Approximate values from a learned model (not calculations):

Within ML-r2SCAN with HSE06 band edges, a native Ga interstitial in monoclinic CaAl$_3$GaO$_7$ (space group C2/c) (in the growth that favours it most) (remark: further charges may be stable) is found to have a defect formation energy at mid-gap of 1.85 eV. Within an ML model of a learned potential, amorphous MgO-Al$_2$O$_3$-La$_2$O$_3$-SiO$_2$ (molar ratio 70.4:20.4:3.1:6.2) is found to have a ρ$_{mass}$ of 3.17 g/cc. LaRh2 on Si(110) was studied in ML-r2SCAN with HSE06 band edges (remark: this method failed a lab check), where its electron Schottky barrier equals 0.58 eV. a MgGa$_2$ contact to Si (111) was studied in ML-r²SCAN, where its interfacial energy equals 0.65 J m-2. Within ML-r2SCAN+rVV10, NbS2Cl2 (space group P-1) is found to have a hole mass of 3.5 mₑ. Within ML-r²SCAN, tetragonal Mn$_2$Ni$_5$Si (space group P4/mmm) is found to have a shear modulus μ of 90 GPa. Within ML-r2SCAN and HSE06, tetragonal PbHf$_2$GeO$_8$ (space group I-42m) is found to have a static k value of 23.7. P63/mmc Ho(10-10) on Cmce Bi2TeO6(010) was studied in ML-r2SCAN+rVV10 with HSE06 band edges (remark: this method failed a lab check; 4f levels left out), where its electron Schottky barrier equals 0.20 eV. orthorhombic Hg$_2$AlSbCl$_4$ (space group Pbcn) was studied in ML-r2SCAN+rVV10, where its shear modulus μ equals 6.9 GPa. Within ML-HSE, triclinic CsGaUO$_2$(PO$_4$)$_2$ (space group P-1) is found to have a predicted bandgap energy of 4.41 eV. Within ML-PBEsol + spin-orbit coupling, orthorhombic Ca$_4$Ag$_3$Sn$_8$Te (space group Pmmm) is found to have an electrical resistivity at 300 K of 37.7 uOhm cm. Within ML-r²SCAN, Be4GeSi (space group Cmmm) is found to have a predicted bandgap energy of 0.00 eV. ruthenium containing dissolved bismuth at 400 kelvin was studied in ML-r²SCAN, where its grain boundary segregation free energy equals -1.08 eV. CsFeBP3O11 (space group Pnma) was studied in ML-r2SCAN+U and HSE06, where its high-frequency dielectric constant ε$_∞$ equals 2.67. Within ML-r2SCAN on a learned potential's paths, interstitial Sn (Sn$_{i}$) diffusion in monoclinic MgCoSn$_3$ (space group C2/m) (path: the easiest) is found to have a diffusion energy barrier of 0.31 eV. Within ML-r²SCAN, SiO$_2$/HfO$_2$ (amorphous, oxide dipole layer with Ca/Sm = 50/50) (remark: a learned potential made the glass; this method failed a lab check; the HfO2 is largely crystalline) is found to have a V$_{th}$ shift of -0.722 V.